# Neural-network predictions for known or invented materials (not calculations)

When the BaHfxTi1−xO3 (x = 0.5)/Ba0.5Sr0.5Zr0.5Sn0.5O3 interface on NdGaO3(001) is calculated with an ML model of a dielectric-dependent hybrid + SOC (remark: this method failed a lab check), the valence-band edge of BaHf0.5Ti0.5O3 above that of Ba0.5Sr0.5Zr0.5Sn0.5O3 is 0.49 eV.
When the SrTiO3/SrxPb1−xHfO3 (x = 0.5) interface on PbHfO3(001) is calculated with an ML model of a dielectric-dependent hybrid + SOC (remark: this method failed a lab check), the valence-band edge of SrTiO3 above that of Sr0.5Pb0.5HfO3 is -0.31 eV.